Approximate values from a learned model for known or invented materials (not calculations).

Compound  Symmetry  Theory  C33 [GPa]
PdIrLa₂P₂O₂  P4̄m2  ML-DFT-r2SCAN  123
BiGdSr₃S₂O₄  P2₁/c  ML-DFT-r2SCAN  117
CaPt5Si  P4/mmm  ML-DFT-r2SCAN  270
Pd₇Ni₄Cu₇Mg  P1  ML-DFT-r2SCAN  240
Pd₅Sr₂B₄  Fmmm  ML-DFT-r2SCAN  230
LaCr2IrRu  P21/m  ML-DFT-r2SCAN  181
Zn₃Rh₄Si  I4/mmm  ML-DFT-r2SCAN  318
Ni₄Zr₂ScGe₄  R3  ML-DFT-r2SCAN  260
BiLiSr₂O₆  P2₁/c  ML-DFT-r2SCAN  133
CsDySe2  R-3m  ML-DFT-r2SCAN  74
Bi₂InZr₃Hf₃  P6̄2m  ML-DFT-r2SCAN  154
Y2NiF8  C2/m  ML-r²SCAN+U+rVV10  151
Zn₃AgPt₂Y₃  P6̄2m  ML-DFT-r2SCAN  121
Sn₇Mg₁₂Sr₂  P3̄  ML-DFT-r2SCAN  84
SbZnO₃  P2₁/c  ML-DFT-r2SCAN  186
Ti2AlSb3  P-4m2  ML-DFT-r2SCAN  203
Th3ZrSn2As2  P3m1  ML-DFT-r2SCAN  132
YCd₂Te₃  Immm  ML-r²SCAN+rVV10  81
Mg3Sc17In4Pt18Au2  P2/m  ML-DFT-r2SCAN  182
Cu₄CoGa₄AlCe₂  Cmmm  ML-DFT-r2SCAN  156
WMnCs₂N₄  P1  ML-DFT-r2SCAN  91
Sc2V2SiSbSeS  P2/m  ML-DFT-r2SCAN  155
YLa₈SbTe₁₀  Cm  ML-r²SCAN+rVV10  80
Zr3Ti3AlP2  P-62m  ML-DFT-r2SCAN  207